# Surrogate-model predictions for real and hypothetical materials (not first-principles results)

Within ML-DFT-HSE06, Lu2Mg5O8 in #139 is found to have an estimated E_g^dir of 5.1 eV.

Hg2GeCl6 in #162 was studied in ML-r2SCAN+rVV10, where its estimated E_g^dir equals 2.6 eV.

Within ML-DFT-HSE06, SrAlO(BO3) in Cccm is found to have an estimated E_g^dir of 6.3 eV.

Zn2P6O17 in #14 was studied in ML-DFT-r2SCAN, where its estimated E_g^dir equals 5.7 eV.

Zn12H21ClO3 in P21/c was studied in ML-DFT-HSE06, where its estimated E_g^dir equals 3.6 eV.

Cs3Ti2Cl9 in #194 was studied in ML-DFT-HSE06, where its estimated E_g^dir equals 2.7 eV.

Within ML-DFT-r2SCAN, Sr3GdSeO6 in #167 is found to have an estimated E_g^dir of 1.5 eV.

Cd3In2Te6 in R3 was studied in ML-r2SCAN+rVV10, where its estimated E_g^dir equals 1.1 eV.

NiIn2GeO6 in #1 was studied in ML-r2SCAN+U, where its estimated E_g^dir equals 2.0 eV.

Within ML-DFT-r2SCAN, NdBi6Sb2ClO13 in #2 (remark: 4f levels left out) is found to have an estimated E_g^dir of 2.6 eV.

Within ML-DFT-HSE06, Ba2SrAcH9 in #12 is found to have an estimated E_g^dir of 3.1 eV.

Cs2MgI2Br2 in #139 was studied in ML-DFT-HSE06, where its estimated E_g^dir equals 4.4 eV.

Within ML-r2SCAN+rVV10, SrCaSeTe in #160 is found to have an estimated E_g^dir of 3.0 eV.

ordered Cs0.6Rb0.4Br in #12 was studied in ML-r2SCAN+rVV10, where its estimated E_g^dir equals 4.8 eV.

FeTeF7 in P21/c was studied in ML-r2SCAN+U+rVV10, where its estimated E_g^dir equals 3.3 eV.

Within ML-DFT-r2SCAN, Rb2Zn3SiP4 in #21 is found to have an estimated E_g^dir of 0.8 eV.